Learned estimates of DFT results for real and hypothetical materials (not simulated directly)

[an ML model of a dielectric-dependent hybrid+SOC] interface of LaSc0.75In0.25O3 with bismuth scandate (substrate: PrScO3(001)) (remark: this method failed a lab check): hole barrier from the first layer into the second = -0.91 eV
[an ML model of a dielectric-dependent hybrid+SOC] interface of β-Al1.25In0.5Ga0.25O3 with β-AlGa0.5In0.5O3 (substrate: β-Al0.25Ga1.75O3(010)) (remark: this method failed a lab check): hole barrier from the first layer into the second = -0.10 eV
[an ML model of a dielectric-dependent hybrid+SOC] LaSc0.5In0.5O3/PbHfO3 on SrZr0.5Sn0.5O3(001) (remark: this method failed a lab check): hole barrier from the first layer into the second = -0.81 eV
[an ML model of a dielectric-dependent hybrid+SOC] interface of LaIn0.5Sc0.5O3 with strontium hafnate (substrate: BaHf0.25Ti0.75O3(001)) (remark: this method failed a lab check): hole barrier from the first layer into the second = 0.53 eV
[an ML model of a dielectric-dependent hybrid+SOC] PbSnO3/LaScO3 on NdScO3(001) (remark: this method failed a lab check): hole barrier from the first layer into the second = 0.57 eV
[an ML model of a dielectric-dependent hybrid+SOC] interface of β-Ga0.75Al1.25O3 with β-Al1.5In0.25Ga0.25O3 (substrate: β-Al0.5In0.5GaO3(010)) (remark: this method failed a lab check): hole barrier from the first layer into the second = 0.15 eV
[an ML model of a dielectric-dependent hybrid+SOC] BaTiO3/Sr0.5Pb0.5ZrO3 on PrScO3(001) (remark: this method failed a lab check): hole barrier from the first layer into the second = -0.61 eV
[an ML model of a dielectric-dependent hybrid+SOC] LaGa0.75Sc0.25O3/LaScO3 on Ba0.5Ca0.5HfO3(001) (remark: this method failed a lab check): hole barrier from the first layer into the second = 0.06 eV
[an ML model of a dielectric-dependent hybrid+SOC] interface of strontium zirconate with LaLu0.5Sc0.5O3 (substrate: PrScO3(001)) (remark: this method failed a lab check): hole barrier from the first layer into the second = -0.87 eV
[an ML model of a dielectric-dependent hybrid+SOC] interface of Ba0.5Pb0.5Hf0.25Ti0.75O3 with Ca0.5Ba0.5HfO3 (substrate: PbTiO3(001)) (remark: this method failed a lab check): hole barrier from the first layer into the second = 1.15 eV
[an ML model of a dielectric-dependent hybrid+SOC] interface of lead hafnate with Bi0.5La0.5GaO3 (substrate: SrTiO3(001)) (remark: this method failed a lab check): hole barrier from the first layer into the second = 0.28 eV
[an ML model of a dielectric-dependent hybrid+SOC] interface of β-Ga0.5Al1.5O3 with β-AlGa0.75In0.25O3 (substrate: β-Al1.25In0.5Ga0.25O3(−201)) (remark: this method failed a lab check): hole barrier from the first layer into the second = -0.29 eV
[an ML model of a dielectric-dependent hybrid+SOC] KTa0.5Sb0.5O3/CaHfO3 on PrScO3(001) (remark: this method failed a lab check): hole barrier from the first layer into the second = -0.05 eV
[an ML model of a dielectric-dependent hybrid+SOC] interface of lead metastannate with strontium titanate (substrate: AgSbO3(001)) (remark: this method failed a lab check): hole barrier from the first layer into the second = 0.35 eV
[an ML model of a dielectric-dependent hybrid+SOC] interface of calcium stannate with lead metastannate (substrate: LaGaO3(001)) (remark: this method failed a lab check): hole barrier from the first layer into the second = -1.35 eV
[an ML model of a dielectric-dependent hybrid+SOC] interface of BiIn0.25Sc0.75O3 with silver niobate (substrate: K0.5Na0.5Ta0.25Nb0.75O3(001)) (remark: this method failed a lab check): hole barrier from the first layer into the second = 0.05 eV
[an ML model of a dielectric-dependent hybrid+SOC] interface of β-Ga2O3 with β-Ga0.75Al1.25O3 (substrate: β-Al0.5In0.5GaO3(010)) (remark: this method failed a lab check): hole barrier from the first layer into the second = 0.09 eV
[an ML model of a dielectric-dependent hybrid+SOC] interface of lead titanate with calcium zirconate (substrate: Sr0.5Ca0.5Zr0.5Ti0.5O3(001)) (remark: this method failed a lab check): hole barrier from the first layer into the second = 1.54 eV
[an ML model of a dielectric-dependent hybrid+SOC] interface of SrHf0.5Zr0.5O3 with lanthanum scandate (substrate: Sr0.5Pb0.5SnO3(001)) (remark: this method failed a lab check): hole barrier from the first layer into the second = -0.54 eV
[an ML model of a dielectric-dependent hybrid+SOC] interface of sodium tantalate with KNb0.5Ta0.5O3 (substrate: LaAlO3(001)) (remark: this method failed a lab check): hole barrier from the first layer into the second = -0.27 eV
[an ML model of a dielectric-dependent hybrid+SOC] BaTiO3/LiNbO3 on NaTaO3(001) (remark: this method failed a lab check): hole barrier from the first layer into the second = 0.30 eV
[an ML model of a dielectric-dependent hybrid+SOC] SrSnO3/LaAl0.5Sc0.5O3 on PbSnO3(001) (remark: this method failed a lab check): hole barrier from the first layer into the second = -0.60 eV
[an ML model of a dielectric-dependent hybrid+SOC] PbZr0.5Ti0.5O3/La0.5Bi0.5InO3 on SrHfO3(001) (remark: this method failed a lab check): hole barrier from the first layer into the second = 0.24 eV
[an ML model of a dielectric-dependent hybrid+SOC] β-Al0.25In0.5Ga1.25O3/β-Al1.25In0.5Ga0.25O3 on β-Ga2O3(−201) (remark: this method failed a lab check): hole barrier from the first layer into the second = 0.29 eV